Values estimated by a neural network for known or invented materials (not calculations):

a Ni3Cr gate electrode on a-HfO2 was studied in ML-DFT (r2SCAN) (remark: a learned potential made the glass), where its unrelaxed W_sep equals 2.2 J/m^2.

Within ML-r2SCAN+rVV10, Ba16Zn4In3W (P4/mmm, no. 123) is found to have an estimated band-gap energy of 0.0 eV.

a-ZnO-Al2O3-SiO2 (24.9 mol% SiO2 and 18.3 mol% Al2O3, balance ZnO) was studied in ML-r2SCAN+rVV10 (remark: a learned potential made the glass), where its per-atom formation energy equals -2.5 eV per atom.

A (-1 2 1)-oriented surface of Fe2(CH4Cl2S)2(ClO)4(S2O3) (P-1, no. 2) was studied in ML-RPBE, where its DFT (RPBE) adsorption energy for H* equals 0.4 eV.

Within ML-DFT (r2SCAN), a dilute In dopant in columbium is found to have a solution energy E_sol (elemental solute reference) of -0.3 eV.

The point defect Mg_P in CaIr2P2 (P3221, no. 154) (growth conditions most conducive to defect formation) was studied in ML-r2SCAN with HSE06 band edges (remark: further charges may be stable), where its defect formation energy at mid-gap equals 1.3 eV.

a film of hexagonal CuI(11-20) on tetragonal CuBSe2(110) was studied in ML-r2SCAN+rVV10 (remark: this method failed a lab check), where its work of separation equals 0.3 J/m^2.

Within ML-DFT (r2SCAN), amorphous SiO2/HfO2 with an oxide layer of 75% Pm and 25% Sn (remark: a learned potential made the glass; this method failed a lab check; the HfO2 is largely crystalline) is found to have a gate threshold voltage shift of -0.44 V.

Fm-3m Al(111) on P41212 TeO2(100) was studied in ML-r2SCAN+rVV10 with HSE06 band edges (remark: this method failed a lab check), where its Schottky barrier height for electrons equals 1.5 eV.

CuZr4Sn3Te4 (P-42m, no. 111) was studied in ML-DFT (PBEsol), where its shear modulus of elasticity equals 54 GPa.

Within ML-r2SCAN+U on a learned potential's paths, Cu migration by the vacancy mechanism in CuO (Fm-3m) (charge: 2, path: the easiest) is found to have a diffusion barrier of 1.0 eV.

Within ML-r2SCAN+U, a (1 -2 1)-oriented surface of CeB2O4Br (P-1, no. 2) (from the bulk band edges) is found to have an ionization energy of 5.9 eV.

Within ML-r2SCAN+rVV10, the W(110)–delafossite-type PdCoO2(01−12) interface (remark: this method failed a lab check) is found to have a work of separation of 3.5 J/m^2.

the bcc Li(110)/rhombohedral Bi2Te2Se(0001) contact was studied in ML-r2SCAN+rVV10 with HSE06 band edges (remark: this method failed a lab check), where its Schottky barrier height for electrons equals -0.8 eV.

Within ML-DFT (r2SCAN), the (10-11) surface of Zr4ZnC2 (P63/mmc) is found to have an electron work function of 3.4 eV.

Im-3m Li(100) on R-3c Al2O3(0001) was studied in ML-r2SCAN+rVV10 (remark: this method failed a lab check), where its work of separation equals 1.9 J/m^2.

Within ML-r2SCAN+rVV10, a-La0.46Si0.34Zr0.2O0.83N0.63 (remark: a learned potential made the glass) is found to have a mass density of 5.3 g/cc.

Within ML-DFT (r2SCAN), CaFeB2Ir2 (Cc) is found to have a direction-averaged coefficient of linear thermal expansion (CLTE) at 300 K of 7 ppm/°C.

I4/mcm Ta5Si3(110) on Cmc21 Cs2S3(110) was studied in ML-r2SCAN+rVV10 (remark: this method failed a lab check), where its work of separation equals 2.1 J/m^2.

PbZr0.25Ti0.75O3/CaSnO3, strained to YSc0.25In0.75O3 (001) was studied in an ML model of a dielectric-dependent hybrid+SOC (remark: this method failed a lab check), where its Ec(second layer) - Ec(first layer) equals 0.6 eV.

Within ML-DFT (r2SCAN), Lu3Hf on amorphous SiO2 (remark: a learned potential made the glass; this method failed a lab check) is found to have an effective work function of 3.3 eV.

Within ML-r2SCAN+rVV10, Ba6La2Th3Ge2Rh (R3, no. 146) is found to have an unscreened plasma frequency of 1.5 eV.

a-Nb2O5-TiO2-WO3 (21.7 mol% TiO2 and 11.7 mol% WO3, balance Nb2O5) was studied in ML-r2SCAN with HSE06's shift (remark: a learned potential made the glass; this method failed a lab check), where its estimated E_Tauc equals 4.1 eV.

Rb3In4Bi4 (P42, no. 77) was studied in ML-DFT (r2SCAN), where its electrical resistivity at 300 K equals 148 μΩ cm.